C2/m MgV2O6(10-1) on Pbcn MgTe2O5(010) / ML-r²SCAN+rVV10 (remark: this method failed a lab check) / work of separation (WoS) 0.73 J/m2
Pnma Mg2SiO4(101) on Pmc21 InGaN2(010) [wurtzite (10-10)] / ML-r²SCAN+rVV10 (remark: this method failed a lab check) / work of separation (WoS) 1.73 J/m2
I4/m Ti5Se4(110) on P63/mmc Hf2S(0001) / ML-r²SCAN+rVV10 (remark: this method failed a lab check) / work of separation (WoS) 2.37 J/m2
half-Heusler YNiSb(110)/tetragonal CuGaS₂(110) / ML-r²SCAN+rVV10 (remark: this method failed a lab check) / work of separation (WoS) 1.34 J/m2
cubic LaPb₃(100)/orthorhombic GeSe(001), lattice match 4 / ML-r²SCAN+rVV10 (remark: this method failed a lab check) / work of separation (WoS) 1.07 J/m2
Cmce Bi2TeO6(110) on P-3m1 HfTe2(0001) / ML-r²SCAN+rVV10 (remark: this method failed a lab check) / work of separation (WoS) 0.31 J/m2
B2 ErMg(100)/rhombohedral SrCN₂(011̄2) / ML-r²SCAN+rVV10 (remark: this method failed a lab check) / work of separation (WoS) 0.93 J/m2
R-3m RbHoO2(10-14) on Pm-3m K3AuO(100) / ML-r²SCAN+rVV10 (remark: this method failed a lab check) / work of separation (WoS) 0.53 J/m2
tetragonal AgAlS₂(110)/monoclinic NbAs₂(001) / ML-r²SCAN+rVV10 (remark: this method failed a lab check) / work of separation (WoS) 1.71 J/m2
orthorhombic FeSe₂(101)/cubic ZrMo₂(100) / ML-r²SCAN+rVV10 (remark: this method failed a lab check) / work of separation (WoS) 3.40 J/m2
trigonal GaPO₄(101̄0)/trigonal TiS₂(0001) / ML-r²SCAN+rVV10 (remark: this method failed a lab check) / work of separation (WoS) 0.16 J/m2
hexagonal Hf₅Si₃(101̄0)/orthorhombic Cu₂GeTe₃(010), lattice match 4 / ML-r²SCAN+rVV10 (remark: this method failed a lab check) / work of separation (WoS) 2.56 J/m2
tetragonal Y₂Ge₂O₇(100)/hexagonal SrPd₅(0001) / ML-r²SCAN+rVV10 (remark: this method failed a lab check) / work of separation (WoS) 1.62 J/m2
Fm-3m CaF2(111) on R-3m NaLuS2(0001), fit 2 / ML-r²SCAN+rVV10 (remark: this method failed a lab check) / work of separation (WoS) 0.35 J/m2
cubic ZnSe(110)/antifluorite Mg₂Si(110) / ML-r²SCAN+rVV10 (remark: this method failed a lab check) / work of separation (WoS) 1.09 J/m2
I4/mmm La2O2Te(101) on C2/m Sc2Si2O7(110) / ML-r²SCAN+rVV10 (remark: this method failed a lab check) / work of separation (WoS) 0.84 J/m2
hexagonal MgB₂(101̄1)/orthorhombic Gd₃NbO₇(010) / ML-r²SCAN+rVV10 (remark: this method failed a lab check) / work of separation (WoS) 1.23 J/m2
α-Pa(101)/rock-salt LiF(100) / ML-r²SCAN+rVV10 (remark: this method failed a lab check) / work of separation (WoS) 0.35 J/m2
rhombohedral Ge₄As₂Te₇(0001)/trigonal Co₂AlSi₂(0001) / ML-r²SCAN+rVV10 (remark: this method failed a lab check) / work of separation (WoS) 0.78 J/m2
R-3m CsICl2(01-12) on R-3m MgAl2Se4(0001) / ML-r²SCAN+rVV10 (remark: this method failed a lab check) / work of separation (WoS) 0.15 J/m2
tetragonal Li₂CN₂(213)/trigonal AgScSe₂(101̄0) / ML-r²SCAN+rVV10 (remark: this method failed a lab check) / work of separation (WoS) 0.59 J/m2
cubic RbBr(100)/hexagonal KSnAs(101̄0) / ML-r²SCAN+rVV10 (remark: this method failed a lab check) / work of separation (WoS) 0.29 J/m2
fcc Cu(111)/pyrochlore La₂Zr₂O₇(110) / ML-r²SCAN+rVV10 (remark: this method failed a lab check) / work of separation (WoS) 0.72 J/m2
orthorhombic ScAlN₂(100) [wurtzite (11-20)]/trigonal Rb₂PtC₂(101̄0) / ML-r²SCAN+rVV10 (remark: this method failed a lab check) / work of separation (WoS) 0.58 J/m2
tetragonal TaAs(001)/trigonal Mg₃Nb₆O₁₁(112̄0) / ML-r²SCAN+rVV10 (remark: this method failed a lab check) / work of separation (WoS) 3.05 J/m2
I41/amd WB(001) on P4/mmm MnIr(101) / ML-r²SCAN+rVV10 (remark: this method failed a lab check) / work of separation (WoS) 4.92 J/m2
monoclinic ScAl₃N₄(010) [wurtzite (11-20)]/cubic Sc₃InN(100) / ML-r²SCAN+rVV10 (remark: this method failed a lab check) / work of separation (WoS) 2.58 J/m2
spinel Mg₂GeO₄(110)/cubic ZnAl₂O₄(100) / ML-r²SCAN+rVV10 (remark: this method failed a lab check) / work of separation (WoS) 5.28 J/m2
P-3m1 Li2CeN2(0001) on P63/mmc Mg(0001) / ML-r²SCAN+rVV10 (remark: this method failed a lab check) / work of separation (WoS) 0.76 J/m2
cubic HfN(100)/hexagonal MnSb(101̄0) / ML-r²SCAN+rVV10 (remark: this method failed a lab check) / work of separation (WoS) 1.47 J/m2
hexagonal Ti₂AlC(0001)/kesterite Cu₂ZnGeTe₄(001) / ML-r²SCAN+rVV10 (remark: this method failed a lab check) / work of separation (WoS) 3.28 J/m2
I41/amd TaBO4(110) on R-3m MgAl2Se4(0001) / ML-r²SCAN+rVV10 (remark: this method failed a lab check) / work of separation (WoS) 0.23 J/m2